Estimated by a model fitted to DFT

Within ML-r2SCAN+rVV10, Pm-3m HoMg(110) on Fm-3m Ag(111) is found to have a work per unit area to separate the interface into two free surfaces of 2.21 J/m².
C2/m tantalum diarsenide (10-1) deposited on P-6m2 indium monoselenide (0001) was studied in ML-r2SCAN+rVV10 (remark: this method failed a lab check: work of separation), where its work per unit area to separate the interface into two free surfaces equals 0.23 J/m².
Within ML-r2SCAN+rVV10, P6/mmm ThNi2(10-10) deposited on P-4m2 CdZnTe2(100) [zincblende (110)] (remark: this method failed a lab check: work of separation) is found to have a work per unit area to separate the interface into two free surfaces of 1.78 J/m².
R32 trinickel diselenide (10-11) deposited on Fm-3m potassium fluoride (100) was studied in ML-r2SCAN+rVV10 (remark: this method failed a lab check: work of separation), where its work per unit area to separate the interface into two free surfaces equals 0.25 J/m².
Within ML-r2SCAN+rVV10, Pm-3m ScRh3(100) deposited on Fm-3m nickel(111) is found to have a work per unit area to separate the interface into two free surfaces of 4.2 J/m².
Within ML-r2SCAN+rVV10, F-43m zinc telluride (111)B deposited on Fm-3m germanium telluride (111) is found to have a work per unit area to separate the interface into two free surfaces of 0.57 J/m².
R-3m molybdenum diboride (10-11) deposited on P4/nmm AgLaOS(001) was studied in ML-r2SCAN+rVV10 (remark: this method failed a lab check: work of separation), where its work per unit area to separate the interface into two free surfaces equals 2.17 J/m².
Within ML-r2SCAN+rVV10, P4mm barium titanate (110) deposited on Pnma calcium stannate (001) is found to have a work per unit area to separate the interface into two free surfaces of 2.75 J/m².
P-31m Ta2N(10-10) on I4/mmm TiH2(101) was studied in ML-r2SCAN+rVV10, where its work per unit area to separate the interface into two free surfaces equals 3.11 J/m².
P63/mmc BaNiO3(10-10) on R-3 ZnPdF6(0001) was studied in ML-r2SCAN+rVV10, where its work per unit area to separate the interface into two free surfaces equals 1.13 J/m².
Within ML-r2SCAN+rVV10, P63/mmc palladium monotelluride (10-10) deposited on Pnma palladium monogermanide (101) is found to have a work per unit area to separate the interface into two free surfaces of 1.53 J/m².
Within ML-r2SCAN+rVV10, Fm-3m calcium selenide (100) deposited on Pbca hafnium oxide (010) is found to have a work per unit area to separate the interface into two free surfaces of 0.77 J/m².
Within ML-r2SCAN+rVV10, Im-3m tungsten(110) deposited on P-6m2 indium monoselenide (0001) (remark: this method failed a lab check: work of separation) is found to have a work per unit area to separate the interface into two free surfaces of 1.53 J/m².
Pm-3m PrHg(110) on Fd-3m HfMo2(111) was studied in ML-r2SCAN+rVV10, where its work per unit area to separate the interface into two free surfaces equals 3.11 J/m².
Cmcm SrSn(001) deposited on P-6m2 niobium nitride (10-10) was studied in ML-r2SCAN+rVV10, where its work per unit area to separate the interface into two free surfaces equals 1.23 J/m².
Within ML-r2SCAN+rVV10, Pm-3m TiIr3(110) on P63/mmc MnAs(10-10) is found to have a work per unit area to separate the interface into two free surfaces of 3.7 J/m².
Within ML-r2SCAN+rVV10, Pmmn copper germanide (001) deposited on I41/a SrZnF4(101) (remark: this method failed a lab check: work of separation) is found to have a work per unit area to separate the interface into two free surfaces of 0.73 J/m².
P-4m2 InGaP2(100) [zincblende (110)] on Pnma Sb2Se3(100) was studied in ML-r2SCAN+rVV10, where its work per unit area to separate the interface into two free surfaces equals 0.38 J/m².
Pnma SrHfO3(001) on Pnma LaScO3(001) was studied in ML-r2SCAN+rVV10, where its work per unit area to separate the interface into two free surfaces equals 3.21 J/m².
P4/mmm NbIr(110) deposited on F-43m beryllium telluride (100) was studied in ML-r2SCAN+rVV10 (remark: this method failed a lab check: work of separation), where its work per unit area to separate the interface into two free surfaces equals 2.52 J/m².
Within ML-r2SCAN+rVV10, P63/mmc Cr2AlC(0001) on Fm-3m PaAs(100) is found to have a work per unit area to separate the interface into two free surfaces of 3.63 J/m².
Within ML-r2SCAN+rVV10, Pnma SrGd2O4(100) deposited on Immm K2PtS2(011) is found to have a work per unit area to separate the interface into two free surfaces of 0.77 J/m².
Im-3m W(111) on P63/mmc BN(0001) was studied in ML-r2SCAN+rVV10 (remark: this method failed a lab check: work of separation), where its work per unit area to separate the interface into two free surfaces equals 0.59 J/m².
Within ML-r2SCAN+rVV10, P-4m2 AlInP2(100) [zincblende (110)] deposited on Fm-3m sodium sulfide (111) is found to have a work per unit area to separate the interface into two free surfaces of 0.42 J/m².